Neural-network predictions (not simulated directly).

[ML-DFT-r2SCAN] Ca5Ag3 on CdSe(0001): interface energy = -2.68 J m-2